Learned estimates of DFT results for known or invented materials (not calculations):

Crystal & Space group & Case & Functional & Remark & Result \\
\hline
KCr21S36 & P-3m1 & K and S on each other's sites, charge: 0 & ML-r2SCAN & - & close anti-site pair energy 3.52 eV \\
BiAl0.25Y0.75O3/KTa0.75Nb0.25O3 on SrTiO3(001) & - & - & an ML model of a dielectric-dependent hybrid+SOC & this method failed a lab check & conduction-band edge of the second layer above that of the first layer -1.13 eV \\
interface between a-Al$_{0.6}$Ta$_{0.4}$O$_{1.9}$ and Si & - & - & ML-r²SCAN with hybrid band edges & a learned potential made the glass; this method failed a lab check & conduction-band edge of the insulator above that of the semiconductor 1.02 eV \\
a-Ge$_{32}$S$_{32}$In$_{25}$Te$_{11}$ & - & - & ML-r²SCAN+rVV10 & a learned potential made the glass & formation energy -0.23 eV atom⁻¹ \\
(001) triclinic ScInSe$_{3}$ surface & P$\bar{1}$ & - & ML-r²SCAN+rVV10 & - & E$_{vac}$ − E$_{VBM}$ 6.26 eV \\
ZrTa2O7 & Pnma & (103) surface & ML-r2SCAN & - & E$_{vac}$ − E$_{VBM}$ 7.14 eV \\
BiAl0.5Sc0.5O3/Ba0.5Ca0.5Hf0.25Ti0.75O3 interface grown on KNbO3(001) & - & - & an ML model of a dielectric-dependent hybrid+SOC & this method failed a lab check & valence-band edge of the first layer above that of the second layer 0.76 eV \\
PdBi$_{2}$–monolayer SnS$_{2}$ interface & - & - & ML-r²SCAN+rVV10 with HSE06 band edges & this method failed a lab check & n-type barrier height 0.17 eV \\